# A fitted model's guesses for known or invented materials (not simulated directly)

At the ML-r2SCAN with hybrid band edges level, amorphous Ti0.6Zr0.4O1.02N0.25 on GaN (remark: a learned potential made the glass; this method failed a lab check) shows a conduction band offset (Ti0.6Zr0.4O1.02N0.25 relative to GaN) of 0.3 eV.